Surrogate-model predictions for known or invented materials (not calculations).

[ML-r2SCAN, quasi-harmonic to first order] cubic beryllium sulphide (#216): mean linear thermal expansion at 300 K by r2SCAN = 6.6 10⁻⁶/K
[ML-r2SCAN, quasi-harmonic to first order] monoclinic Y₁₂Ni₃SbPd₂Pt₆ (#12): mean linear thermal expansion at 300 K by r2SCAN = 11.0 10⁻⁶/K
[ML-r2SCAN, quasi-harmonic to first order] rhombohedral Hf₄Mn₄VS₁₄ (#166): mean linear thermal expansion at 300 K by r2SCAN = 9.6 10⁻⁶/K
[ML-r²SCAN] WCo (Cmcm): mean linear thermal expansion at 300 K = 6.9 ppm/K
[ML-r²SCAN] monoclinic Ti₂W₂C₃ (#12): mean linear thermal expansion at 300 K = 5.2 ppm/K
[ML-r2SCAN+rVV10] Ca2BeZn3P4 (C2/m): mean linear thermal expansion at 300 K = 13.2 ppm/K
[ML-r2SCAN+rVV10, quasi-harmonic to first order] orthorhombic Mg₅Al₅In₃Sn₃ (#44): mean linear thermal expansion at 300 K by r2SCAN = 18.4 10⁻⁶/K
[ML-r2SCAN, quasi-harmonic to first order] Ti4Sb3 (Pnma): mean linear thermal expansion at 300 K by r2SCAN = 11.2 10⁻⁶/K
[ML-r2SCAN, quasi-harmonic to first order] hexagonal BeAl₁₈Pt₆ (#191): mean linear thermal expansion at 300 K by r2SCAN = 9.4 10⁻⁶/K
[ML-r²SCAN] triclinic Al₂SbIr₉ (#2): mean linear thermal expansion at 300 K = 7.5 ppm/K
[ML-r2SCAN, quasi-harmonic to first order] trigonal Sr₃As₆O₁₁ (#164): mean linear thermal expansion at 300 K by r2SCAN = 11.5 10⁻⁶/K
[ML-r²SCAN] Hf2TiN2 (Immm): mean linear thermal expansion at 300 K = 5.8 ppm/K
[ML-r²SCAN] orthorhombic SiB₇TeMo₇ (#25): mean linear thermal expansion at 300 K = 6.5 ppm/K
[ML-r²SCAN] cubic MnCu₇ (#225): mean linear thermal expansion at 300 K = 15.3 ppm/K
[ML-r2SCAN, quasi-harmonic to first order] trigonal Al₄Ni₇Cu (#164): mean linear thermal expansion at 300 K by r2SCAN = 11.8 10⁻⁶/K
[ML-r2SCAN, quasi-harmonic to first order] trigonal GdGaCo₁₄Ge₃ (#156): mean linear thermal expansion at 300 K by r2SCAN = 13.0 10⁻⁶/K
[ML-r²SCAN] monoclinic P₂S₂O₉ (#9): mean linear thermal expansion at 300 K = 15.7 ppm/K
[ML-r2SCAN, quasi-harmonic to first order] tetragonal Ba₂PdGa₃Al₄ (#115): mean linear thermal expansion at 300 K by r2SCAN = 15.5 10⁻⁶/K
[ML-r²SCAN] trigonal AgScSe₂ (#164): mean linear thermal expansion at 300 K = 18.5 ppm/K
[ML-r2SCAN, quasi-harmonic to first order] U2PdPb2 (P-3m1): mean linear thermal expansion at 300 K by r2SCAN = 13.2 10⁻⁶/K
[ML-r2SCAN, quasi-harmonic to first order] orthorhombic Sc₂RhPdGa₄ (#38): mean linear thermal expansion at 300 K by r2SCAN = 12.3 10⁻⁶/K
[ML-r²SCAN] Sc2Hf2O7 (C2/m): mean linear thermal expansion at 300 K = 1.6 ppm/K
[ML-r2SCAN, quasi-harmonic to first order] rhombohedral TaScC₂ (#166): mean linear thermal expansion at 300 K by r2SCAN = 6.1 10⁻⁶/K
[ML-r²SCAN] triclinic NiAs₂O₄ (#2): mean linear thermal expansion at 300 K = 12.6 ppm/K
[ML-r2SCAN, quasi-harmonic to first order] cubic MgNi₂Te (#225): mean linear thermal expansion at 300 K by r2SCAN = 24.9 10⁻⁶/K
[ML-r2SCAN, quasi-harmonic to first order] rhombohedral ThGa₃Cu₃Pd₆ (#167): mean linear thermal expansion at 300 K by r2SCAN = 14.2 10⁻⁶/K
[ML-r²SCAN] Ti2ON2 (Cmc21): mean linear thermal expansion at 300 K = 4.2 ppm/K
[ML-r²SCAN] tetragonal Hf₂Ge (#140): mean linear thermal expansion at 300 K = 7.6 ppm/K
[ML-r2SCAN, quasi-harmonic to first order] CaCrO3 (Pcca): mean linear thermal expansion at 300 K by r2SCAN = 7.6 10⁻⁶/K
[ML-r2SCAN, quasi-harmonic to first order] triclinic ThMgCdPbO₆ (#2): mean linear thermal expansion at 300 K by r2SCAN = 8.9 10⁻⁶/K
[ML-r2SCAN, quasi-harmonic to first order] Ba4Sr9Ca8Si27 (P-6m2): mean linear thermal expansion at 300 K by r2SCAN = 13.3 10⁻⁶/K
[ML-r2SCAN, quasi-harmonic to first order] CaNiSi3 (Cmmm): mean linear thermal expansion at 300 K by r2SCAN = 11.3 10⁻⁶/K